ML-r2SCAN+rVV10 gives Zr-Hf-Al-O glass (cation ratio Zr:Hf:Al = 57:22:21) (remark: a learned potential made the glass) a ρ of 6.07 g/cm3.
ML-r2SCAN+rVV10 gives amorphous Zr47Hf47Ba6 oxynitride with 50% N (remark: a learned potential made the glass) a ρ of 7.56 g/cm3.
ML-r2SCAN+rVV10 gives Hf14.2Al13Sc12.2O49N11.5 glass (remark: a learned potential made the glass) a ρ of 6.11 g/cm3.
ML-r2SCAN+rVV10 gives Se-Sn-Al-As glass (9 at.% Sn, 9 at.% Al and 5 at.% As, balance Se) (remark: a learned potential made the glass) a ρ of 4.39 g/cm3.
ML-r2SCAN+rVV10 gives Ga-Y-Zr-O glass (cation ratio Ga:Y:Zr = 61:34:5) (remark: a learned potential made the glass) a ρ of 5.20 g/cm3.
ML-r2SCAN+rVV10 predicts that Te-Ge glass (8 at.% Ge, balance Te) (remark: a learned potential made the glass) has a ρ of 5.64 g/cm3.
ML-r2SCAN+rVV10 gives amorphous Zn46Fe41Nb13 oxide (remark: a learned potential made the glass) a ρ of 5.33 g/cm3.
ML-r2SCAN+rVV10 predicts that amorphous As26Te43S16Se15 (remark: a learned potential made the glass) has a ρ of 4.82 g/cm3.
ML-r2SCAN+rVV10 gives Ag-La-In glass (7 at.% La and 3 at.% In, balance Ag) (remark: a learned potential made the glass) a ρ of 8.52 g/cm3.
ML-r²SCAN gives Ni-Cu-Co glass (33 at.% Cu and 7 at.% Co, balance Ni) (remark: a learned potential made the glass) a ρ of 9.05 g/cm3.
ML-r2SCAN+rVV10 predicts that amorphous Zr48Hf31Ga21 oxide (remark: a learned potential made the glass) has a ρ of 6.73 g/cm3.
ML-r2SCAN+rVV10 predicts that Ge-Ga-Y-O glass (cation ratio Ge:Ga:Y = 68:24:8) (remark: a learned potential made the glass) has a ρ of 4.33 g/cm3.
ML-r2SCAN+rVV10 predicts that amorphous Si89Al11 oxynitride with 95% N (remark: a learned potential made the glass) has a ρ of 3.05 g/cm3.
ML-r2SCAN+rVV10 gives Ga-Se-Si glass (38 at.% Se and 13 at.% Si, balance Ga) (remark: a learned potential made the glass) a ρ of 4.70 g/cm3.
ML-r2SCAN+rVV10 predicts that Te-In glass (9 at.% In, balance Te) (remark: a learned potential made the glass) has a ρ of 5.79 g/cm3.
ML-r2SCAN+rVV10 predicts that Ta-Ga-W-O glass (cation ratio Ta:Ga:W = 41:33:26) (remark: a learned potential made the glass) has a ρ of 6.12 g/cm3.
ML-r2SCAN+rVV10 predicts that amorphous Fe86Al14 oxynitride with 58% N (remark: a learned potential made the glass) has a ρ of 5.04 g/cm3.
ML-r²SCAN predicts that amorphous W60B22Sc18 (remark: a learned potential made the glass) has a ρ of 13.21 g/cm3.
ML-r2SCAN+rVV10 gives amorphous Ge45Hf42Sn13 oxide (remark: a learned potential made the glass) a ρ of 6.57 g/cm3.
ML-r2SCAN+rVV10 gives Te-S-Ag glass (17 at.% S and 4 at.% Ag, balance Te) (remark: a learned potential made the glass) a ρ of 5.49 g/cm3.
ML-r2SCAN+rVV10 predicts that La-Hf-Bi-O glass (cation ratio La:Hf:Bi = 46:44:10) (remark: a learned potential made the glass) has a ρ of 7.80 g/cm3.
ML-r2SCAN+rVV10 gives amorphous Fe67Zr27Ti6 oxide (remark: a learned potential made the glass) a ρ of 5.23 g/cm3.
ML-r²SCAN predicts that Ni-Al glass (7 at.% Al, balance Ni) (remark: a learned potential made the glass) has a ρ of 8.57 g/cm3.
ML-r2SCAN+rVV10 predicts that Si-Ca-Al-O glass (cation ratio Si:Ca:Al = 58:33:9) (remark: a learned potential made the glass) has a ρ of 2.67 g/cm3.